| crystal | functional | remark | formation energy [eV/atom] |
|---|---|---|---|
| a-Si0.04Sb0.08S0.88 | ML-r2SCAN+D3 | a learned potential made the glass | -0.05 |
| a-Al0.42Mg0.35Si0.23O1.44 | ML-r2SCAN meta-GGA | a learned potential made the glass | -3.00 |
| a-Se-Si (30 at.% Si, balance Se) | ML-r2SCAN+D3 | a learned potential made the glass | -0.36 |
| a-As0.07Sb0.29Se0.64 | ML-r2SCAN+D3 | a learned potential made the glass | -0.12 |
| a-Ga0.05Ge0.04Si0.34Se0.57 | ML-r2SCAN+D3 | a learned potential made the glass | -0.32 |
| amorphous Ge24As17Se59 | ML-r2SCAN+D3 | a learned potential made the glass | -0.11 |
| a-Ge0.48Sb0.12Te0.22Se0.18 | ML-r2SCAN+D3 | a learned potential made the glass | 0.01 |
| amorphous Si14Ge24Se62 | ML-r2SCAN+D3 | a learned potential made the glass | -0.26 |
| a-Si0.06As0.26Sb0.05Se0.63 | ML-r2SCAN+D3 | a learned potential made the glass | -0.11 |
| amorphous germanium aluminum oxynitride (Al/(Ge+Al) = 0.22, N/(N+O) = 0.37) | ML-r2SCAN meta-GGA | a learned potential made the glass | -1.69 |
| amorphous scandium silicon oxynitride (Si/(Sc+Si) = 0.18, N/(N+O) = 0.2) | ML-r2SCAN meta-GGA | a learned potential made the glass | -3.03 |
| amorphous tantalum silicon yttrium oxynitride (Si/(Ta+Si+Y) = 0.33, Y/(Ta+Si+Y) = 0.21, N/(N+O) = 0.4) | ML-r2SCAN meta-GGA | a learned potential made the glass | -2.29 |
| a-Si0.8Ti0.15Mg0.05O1.95 | ML-r2SCAN meta-GGA | a learned potential made the glass | -2.94 |
| a-Si0.38Mg0.36Al0.26O1.51 | ML-r2SCAN meta-GGA | a learned potential made the glass | -2.98 |
| amorphous Si73Ni27 oxynitride with 27% N | ML-r2SCAN meta-GGA | a learned potential made the glass | -2.18 |
| a-Ge0.42Si0.1Se0.48 | ML-r2SCAN+D3 | a learned potential made the glass | -0.13 |
| a-Ge0.46As0.06S0.48 | ML-r2SCAN+D3 | a learned potential made the glass | -0.15 |
| a-Sb0.16Se0.84 | ML-r2SCAN+D3 | a learned potential made the glass | 0.02 |
| a-Ga0.08Ge0.43Se0.49 | ML-r2SCAN+D3 | a learned potential made the glass | -0.18 |
| amorphous silicon magnesium oxynitride (Mg/(Si+Mg) = 0.47, N/(N+O) = 0.28) | ML-r2SCAN meta-GGA | a learned potential made the glass | -2.36 |
| amorphous silicon strontium oxynitride (Sr/(Si+Sr) = 0.35, N/(N+O) = 0.13) | ML-r2SCAN meta-GGA | a learned potential made the glass | -2.81 |
| a-Sb0.28Te0.72 | ML-r2SCAN+D3 | a learned potential made the glass | 0.02 |
| amorphous Si27Ge29S39Se5 | ML-r2SCAN+D3 | a learned potential made the glass | -0.24 |
| amorphous silicon magnesium strontium oxynitride (Mg/(Si+Mg+Sr) = 0.38, Sr/(Si+Mg+Sr) = 0.1, N/(N+O) = 0.32) | ML-r2SCAN meta-GGA | a learned potential made the glass | -2.34 |